Estimates, from a fitted model

For each compound: ML-estimated shear modulus μ [GPa]; ML-estimated melting temperature T_m [K]; ML-estimated volume per atom [Å³]
Nb₂Ga 86 1889 16.9
GeH₈C₃ 5.3 286 10.1
Au₃Ge 19.6 837 17.0
Pd0.6W0.4 103 1949 14.9
Br₆₀S₄ 4.10 290 34
RhNi₀.₁Cu₀.₉Sb (F4̄3m) 51 1278 16.1
In0.84S 20.1 1202 23
TaSi 113 2389 15.1
SnBa₂ 10.8 1337 44
In₀.₈₄Al₀.₁₆As₀.₉P₀.₁ 30.4 1201 27
Mg₀.₁Cu₀.₃Ni₀.₁Zn₀.₅Fe₂O₄ 60 1619 10.6
SrCo0.66Ni1.34As2 31.5 1345 18.6
Mn₃S 57 1406 13.2
CRhAu₂ 43.1 1245 14.1
Ti₂SiSn 64 1681 17.5
BaRbF₃ 17.4 1299 22
Mn₀.₉₇₆Fe₀.₀₁₁Co₀.₀₀₃Ni₀.₀₀₁CO₃ 47.3 1308 10.3
MgTiPt2P2 61 1511 15.1
SrH₄SO₆ 15.2 735 10.7
Mn₂SiC₉IO₉ 12.5 927 17.7
Ca3Fe5Cu2Ge6O22 42.4 1468 12.3
CaBaSi₂O₆ 45.6 1779 13.8
SrSnSe3 19.5 1100 27
CdEu₂N₂ 45.3 1506 18.6